Predictions of a model fitted to DFT for possibly hypothetical materials.

[ML-r2SCAN+rVV10] bilayer of HgBr2 (remark: this method failed a lab check): work of separation = 0.234 J/m²
[ML-r2SCAN+rVV10] bilayer of CaHI (remark: this method failed a lab check): work of separation = 0.229 J/m²
[ML-r2SCAN+rVV10] bilayer of LiReO2F4 (remark: this method failed a lab check): work of separation = 0.296 J/m²
[ML-r2SCAN+rVV10] bilayer of ZrTeS (remark: this method failed a lab check): work of separation = 0.283 J/m²
[ML-r2SCAN+rVV10] bilayer of AcAgBi2Se6 (remark: this method failed a lab check): work of separation = 0.368 J/m²
[ML-r2SCAN+rVV10] bilayer of NbRu2Te2 (remark: this method failed a lab check): work of separation = 0.390 J/m²
[ML-r2SCAN+rVV10] bilayer CaB2N2H10 (remark: this method failed a lab check): work of separation = 0.277 J/m²
[ML-r2SCAN+rVV10] bilayer LuOI (remark: this method failed a lab check): work of separation = 0.265 J/m²